Estimated by a model fitted to DFT

formula, space group, system, functional, migration barrier [eV]
SiC, F-43m, "interstitial Co atoms in the +3 charge state, 3C", ML-predicted r2SCAN, 3.4